Surrogate-model predictions

| compound | functional | remark | work of separation [J/m²] |
|---|---|---|---|
| Os(0001) on MoSi2(101) (molybdenum disilicide structure) | estimated r2SCAN+rVV10 | this method has passed no lab check, and failed one on pairs that react | 4.8 |
| Im-3m tungsten(110) on a P4/nmm calcium hydride chloride (001) substrate | estimated r2SCAN+rVV10 | this method failed a lab check: work of separation | 0.5 |
| P4_2/mnm iridium oxide (110) on a Fd-3m LuIr2(110) substrate | estimated r2SCAN+rVV10 | - | 3.5 |
| P6/mmm ZrB2(10-11) on I-4 Ni3P(101) | estimated r2SCAN+rVV10 | - | 3.8 |
| P6_3/mmc zirconium(10-10) on a Cmcm scandium monogermanide (111) substrate | estimated r2SCAN+rVV10 | - | 2.9 |
| F-43m cadmium selenide (100) on a F-43m silicon carbide (100) substrate | estimated r2SCAN+rVV10 | - | 2.9 |
| Pm-3m BaMoO3(111) on a P4_2/mnm tin dioxide (101) substrate | estimated r2SCAN+rVV10 | this method failed a lab check: work of separation | 3.9 |
| Ni(001) on TaN-ended TaN(11−21) (ε-TaN structure) | estimated r2SCAN+rVV10 | this method has passed no lab check, and failed one on pairs that react | 3.5 |